{"formula": "Sc4Os5In", "sg": "P4/mmm, no. 123", "xc": "ML-r²SCAN", "lowest unscreened intraband plasma energy over electric-field directions [eV]": 4.6}
{"formula": "Cs3Nd3Mg2Te6O26", "sg": "P-3m1, no. 164", "xc": "ML-r2SCAN shifted to the HSE06 gap", "remark": "4f levels left out", "estimated optical absorption onset relative to E_g [eV]": 0.58}
{"formula": "Mo4TcSiB2", "sg": "Amm2, no. 38", "xc": "ML-r²SCAN", "Young's modulus E [GPa]": 374}
{"formula": "Be11CN6", "sg": "R3, no. 146", "xc": "ML-r²SCAN", "F_vib including zero-point energy at 200 K [meV atom⁻¹]": 116}
{"formula": "GaAsSb (Sb fraction 0.625)/Cd0.1875Mg0.8125S0.5625Se0.4375 heterostructure on Zn0.4375Cd0.5625Se(001)", "xc": "ML-HSE06+SOC", "estimated energy gap of Cd0.1875Mg0.8125S0.5625Se0.4375 [eV]": 3.4}
{"formula": "ScZrCoZn", "sg": "P4mm, no. 99", "xc": "ML-r²SCAN", "imaginary part of the dielectric constant due to interband transitions at 3 eV": 16}
{"formula": "MgY2Cu", "sg": "P4/mmm, no. 123", "xc": "ML-r²SCAN", "elastic tensor component C44 [GPa]": 36}
{"formula": "ordered BeSe0.2S0.8", "sg": "I-4m2, no. 119", "xc": "ML-r2SCAN shifted to the HSE06 gap+SOC", "direct absorption onset at α = 1 μm⁻¹ [eV]": 4.9}
{"formula": "CdAlSbS", "sg": "R3m, no. 160", "case": "at 300 K", "xc": "ML-r2SCAN+rVV10", "median τ_ph (heat carriers) [ps]": 51}
{"formula": "TlN4H8Br2", "sg": "C2/m", "xc": "ML-r2SCAN+rVV10", "F_vib including zero-point energy at 50 K [meV atom⁻¹]": 200}
{"formula": "K2BaGe3Se9", "sg": "P2_1/c, no. 14", "xc": "ML-r2SCAN+rVV10 shifted to the HSE06 gap", "estimated optical absorption onset relative to E_g [eV]": 0.13}
{"formula": "TaCuAu4", "sg": "Pmm2, no. 25", "xc": "ML-r²SCAN", "energy of cohesion [eV atom⁻¹]": 4.3}